These calculated values have been blurred a little, so none is exact

Formula & Space group & System & Theory & Remark & (+1/0) CTL above the VBM [eV] \\
\hline
ordered Hf$_{0.5}$Zr$_{0.5}$O$_2$ & No. 7 & complex formed by Al on the Zr site and Ga on the Hf site (AlZr–GaHf), ordered arrangement of the alloy atoms & approximate HSE06 hybrid DFT & the host may rearrange around Al_Zr–Ga_Hf(+1); the host may rearrange around Al_Zr–Ga_Hf(0) & 0.49 \\